Estimated by a model fitted to DFT

Calculations on the Ba_W–H_i center in 2H-WSe2 with ML-predicted DFT-HSE06 (remark: shallow levels aren't counted) yield a donor level (0/+) above E_v of 0.23 eV. Calculations on the Al_B–I_N center in hexagonal BN with surrogate DFT-HSE06 yield a pair binding energy (positive means attraction) for (Al_B–I_N)²⁻ formed from Al_B²⁻ + I_N⁰ of 2.14 eV. With surrogate DFT-HSE06, we obtain for the W_Al–V_O center in θ-Al2O3 in C2/m a pair binding energy (positive means attraction) for (W_Al–V_O)⁴⁺ formed from W_Al²⁺ + V_O²⁺ of -1.55 eV. With estimated DFT-HSE06, we obtain for the C_i–Co_i center in zincblende GaAs in F-43m (remark: shallow levels aren't counted) a donor level (0/+) above E_v of 0.71 eV. Calculations on Sr on Zr's site next to interstitial Na in monoclinic ZrO2 in P21/c with surrogate DFT-HSE06 (remark: shallow levels aren't counted) yield a transition level (−/+) above E_v of 1.16 eV. With surrogate DFT-HSE06, we obtain for the Na_Cu–Co_i center in cuprite Cu2O (remark: shallow levels aren't counted) an acceptor level (−/0) above E_v of 1.97 eV. Calculations on the Hf_In–N_P center in zincblende InP in F-43m with ML-predicted DFT-HSE06 yield a pair binding energy (positive means attraction) for (Hf_In–N_P)⁺ formed from Hf_In⁺ + N_P⁰ of 0.05 eV. With estimated DFT-HSE06, we obtain for the B_Ge–Cr_i center in diamond-cubic Ge (remark: shallow levels aren't counted) a donor level (0/+) above E_v of 0.31 eV. With estimated DFT-r2SCAN, we obtain for diffusion of the Hf_Ga-V_Ga complex in zincblende GaSb (4+ charge state) a migration barrier of 1.85 eV. Calculations on the In_Si–Cl_i center in Si-I with ML-DFT-HSE06 yield a pair binding energy (positive means attraction) for (In_Si–Cl_i)⁰ formed from In_Si⁻ + Cl_i⁺ of 0.73 eV. Calculations on the F_C–C_i center in 4H-SiC with surrogate DFT-HSE06 (remark: shallow levels aren't counted) yield a donor level (0/+) above E_v of 2.19 eV. With ML-estimated DFT-r2SCAN, we obtain for diffusion of the Be_Sn-V_Sn complex in rutile SnO2 (6- charge state) a migration barrier of 2.02 eV. With ML-DFT-r2SCAN, we obtain for diffusion of the Sb_Sc-V_Sc complex in bixbyite Sc2O3 (1- charge state) a migration barrier of 2.68 eV. With estimated DFT-HSE06, we obtain for the S_N–F_i center in alpha-GaN a pair binding energy (positive means attraction) for neutral defects of 3.19 eV. Calculations on As on O's site next to interstitial Cr in bixbyite In2O3 in Ia-3 with ML-estimated DFT-HSE06 (remark: shallow levels aren't counted) yield a transition level (6+/8+) above E_v of 0.61 eV. Calculations on diffusion of the S_O-V_O complex in wurtzite BeO (2+ charge state) with estimated DFT-HSE06 yield a migration barrier of 2.66 eV. With estimated DFT-HSE06, we obtain for Cu on Hf's site next to Sc on Hf's site in monoclinic HfO2 in P21/c (remark: shallow levels aren't counted) a triple acceptor level (3−/2−) below E_c of 3.45 eV. Calculations on interstitial In (In_i) diffusion in fluorite-type CaF2 (3+ charge state) with ML-DFT-r2SCAN yield a migration barrier of 2.39 eV. With ML-estimated DFT-HSE06, we obtain for a substitutional vanadium impurity neighboring a substitutional Zn impurity in cubic diamond (C) a pair binding energy (positive means attraction) for (vanadium_C–Zn_C)⁺ formed from vanadium_C⁺ + Zn_C⁰ of 3.6 eV. Calculations on the Re_Mo–Sr_Mo center in 2H-MoS2 in P6_3/mmc with surrogate DFT-HSE06 yield a pair binding energy (positive means attraction) for Fermi energy at the conduction band edge of 0.54 eV. With ML-predicted DFT-HSE06, we obtain for the Li_Hf–Sr_Zr center in monoclinic HfZrO4 in Pc (ordered alloy) (remark: shallow levels aren't counted) a transition level (3−/−) above E_v of 1.68 eV. Calculations on the C_Y–Fe_i center in cubic Y2O3 with estimated DFT-HSE06 yield a pair binding energy (positive means attraction) for (C_Y–Fe_i)⁴⁺ formed from C_Y⁺ + Fe_i³⁺ of 0.73 eV. Calculations on diffusion of the Mg_Zn-V_Zn complex in zincblende ZnTe (2- charge state) with ML-predicted DFT-r2SCAN yield a migration barrier of 1.28 eV. With estimated DFT-HSE06, we obtain for the Y_Mg–V_Mg center in periclase (MgO) a pair binding energy (positive means attraction) for neutral defects of 6.51 eV. With estimated DFT-HSE06, we obtain for the La_Ga–V_Ga center in beta-Ga2O3 a pair binding energy (positive means attraction) for (La_Ga–V_Ga)²⁻ formed from La_Ga⁰ + V_Ga²⁻ of 0.81 eV. Calculations on the Mg_Zn–P_Zn center in B4 ZnO with ML-estimated DFT-HSE06 yield a pair binding energy (positive means attraction) for neutral defects of 0.12 eV. Calculations on interstitial Cu (Cu_i) diffusion in zincblende CdTe (2+ charge state) with ML-estimated DFT-HSE06 yield a migration barrier of 0.51 eV. With surrogate DFT-r2SCAN, we obtain for interstitial Hf (Hf_i) diffusion in wurtzite AlN (4+ charge state) a migration barrier of 1.91 eV. With surrogate DFT-HSE06, we obtain for the W_La–O_i center in hexagonal La2O3 (remark: shallow levels aren't counted) a double acceptor level (2−/−) above E_v of 4.44 eV. With ML-estimated DFT-HSE06, we obtain for interstitial Au (Au_i) diffusion in rutile TiO2 (2+ charge state) a migration barrier of 0.75 eV. Calculations on La migration by the interstitial mechanism in SnO in P4/nmm (tetragonal, charge +3) with estimated DFT-r2SCAN yield a migration barrier of 1.17 eV. With ML-estimated DFT-HSE06, we obtain for Ag on Si's site next to Mg on Si's site in beta-Si3N4 in P63/m a pair binding energy (positive means attraction) for Fermi energy at the conduction band edge of -2.34 eV.